# Approximate values from a learned model (not simulated directly)

With ML-r2SCAN, we obtain for orthorhombic MoCr2Ge (space group #40) a bulk modulus of 144 GPa.